formula	space group	case	functional	remark	result
B4Mn3ScS12	C2	-	ML-DFT (r2SCAN)	-	shear modulus of elasticity 26.0 GPa
In₄Ni₂La₃	No. 12	-	ML-DFT (r2SCAN)	-	incompressibility 62 GPa
V4Au2C3	R-3m	-	ML-DFT (r2SCAN)	-	ΔH_f -0.48 eV per atom
Sn₂Sr₂As₂P	No. 12	-	ML-r²SCAN+rVV10	-	incompressibility 42.0 GPa
(101̄0) V₂BaO₆ surface	No. 162	from the bulk band edges	ML-hybrid DFT (HSE06)	-	IP 7.73 eV
Al₂SrGeO₆	No. 15	oxygen-on-strontium antisite	ML-hybrid DFT (HSE06)	further charges may be stable	donor level (0/+1) above E_v 1.06 eV
WAlBaNaO₆	No. 4	-	ML-DFT (r2SCAN)	-	electron band mass 2.16 m₀
MnC₂O₆	No. 14	-	ML-r²SCAN+U	-	electron band mass 2.73 m₀